Estimated by a model fitted to DFT

[ML-predicted HSE06] monoclinic HfO2, C interstitial complexed with a vanadium interstitial (remark: shallow levels aren't counted): transition level above valence band (+1/0) = 3.41 eV